Machine-learning estimates, not calculations

* δ-NbN(100)/Ta4AlC3(0001) stack: ML-r2SCAN+rVV10 work per unit area to separate the interface into two free surfaces 3.1 J m-2
* Bi2O2Se(103)/Li2O(111) stack: ML-r2SCAN+rVV10 work per unit area to separate the interface into two free surfaces 0.5 J m-2
* P-31m Li2ZrF6(10-11) on P63mc AlN(10-10): ML-r2SCAN+rVV10 work per unit area to separate the interface into two free surfaces 1.1 J m-2
* Nb(100)/V(100) stack: ML-r2SCAN+rVV10 work per unit area to separate the interface into two free surfaces 4.3 J m-2
* Ti3AlC(100)/Ir4Si5(001) stack: ML-r2SCAN+rVV10 work per unit area to separate the interface into two free surfaces 3.6 J m-2
* Cmcm YSi(111) on Pnma SrHfO3(001): ML-r2SCAN+rVV10 (remark: this method failed a lab check: work of separation) work per unit area to separate the interface into two free surfaces 1.7 J m-2
* Zn(0001)/HfW2(100) stack: ML-r2SCAN+rVV10 work per unit area to separate the interface into two free surfaces 3.6 J m-2
* AuSn(10-10)/LaGa2(0001) stack: ML-r2SCAN+rVV10 work per unit area to separate the interface into two free surfaces 2.3 J m-2
* PdCu3(110)/δ-NbN(100) stack: ML-r2SCAN+rVV10 work per unit area to separate the interface into two free surfaces 2.2 J m-2
* In(110)/Sc2Te3(001) stack: ML-r2SCAN+rVV10 (remark: this method failed a lab check: work of separation) work per unit area to separate the interface into two free surfaces 0.5 J m-2
* BaNb4O6(001)/PdGe(011) stack: ML-r2SCAN+rVV10 work per unit area to separate the interface into two free surfaces 1.1 J m-2
* Ta(110)/Ti5Te4(110) stack: ML-r2SCAN+rVV10 work per unit area to separate the interface into two free surfaces 2.2 J m-2
* Pm-3m ScPd3(100) on I-4 ZnIn2Se4(001): ML-r2SCAN+rVV10 (remark: this method failed a lab check: work of separation) work per unit area to separate the interface into two free surfaces 2.1 J m-2
* TbHg(110)/rhombohedral Al2O3(01-12) stack: ML-r2SCAN+rVV10 (remark: this method failed a lab check: work of separation) work per unit area to separate the interface into two free surfaces 1.6 J m-2
* NbAs2(10-1)/In(001) stack: ML-r2SCAN+rVV10 work per unit area to separate the interface into two free surfaces 1.4 J m-2
* Ni(111) on TiAl-ended Ti3AlN(111) (antiperovskite structure): ML-r2SCAN+rVV10 (remark: this method has passed no lab check, and failed one on pairs that react) reversible work per unit area to separate the interface into two free surfaces 4.9 J m-2
* Ir(110)/TiAl3(112) stack: ML-r2SCAN+rVV10 work per unit area to separate the interface into two free surfaces 5.1 J m-2
* Al3Sc(111) on AlPO4(10−12) (berlinite structure): ML-r2SCAN+rVV10 (remark: this method failed a lab check: a work of adhesion's change between two substrates) reversible work per unit area to separate the interface into two free surfaces 0.8 J m-2
* monoclinic MoO2(10-1)/PdGe(011) stack: ML-r2SCAN+rVV10 work per unit area to separate the interface into two free surfaces 1 J m-2
* NbIr3(111)/Sc3InN(111) stack: ML-r2SCAN+rVV10 work per unit area to separate the interface into two free surfaces 4.4 J m-2
* CoSn(0001)/Zr2Ni(110) stack: ML-r2SCAN+rVV10 work per unit area to separate the interface into two free surfaces 4.7 J m-2
* P63/mmc Ti3Al(0001) on Fd-3m C(111): ML-r2SCAN+rVV10 (remark: this method failed a lab check: work of separation) work per unit area to separate the interface into two free surfaces 6.1 J m-2
* ErSb(100)/MoO3(100) stack: ML-r2SCAN+rVV10 (remark: this method failed a lab check: work of separation) work per unit area to separate the interface into two free surfaces 1.1 J m-2
* RhSi(110)/CuZn(110) interface: ML-r2SCAN+rVV10 (remark: this method has passed no lab check, and failed one on pairs that react) reversible work per unit area to separate the interface into two free surfaces 2.6 J m-2